Machine-learning estimates, not calculations

Calculations on carbon on the oxygen site paired with an extra, interstitial lithium atom in Hf0.5Zr0.5O2 in hafnia's polar orthorhombic form, with Hf and Zr in alternate (001) planes with ML-HSE06 (remark: shallow levels aren't counted) yield a +3/+1 level, VBM-referenced of 2.81 eV. Calculations on one N atom in an interstitial position directly beside Pd occupying one Si site in diamond cubic Si with ML-estimated HSE06 (remark: shallow levels aren't counted) yield a 0/-1 charge-state transition energy above the VBM of 0.75 eV.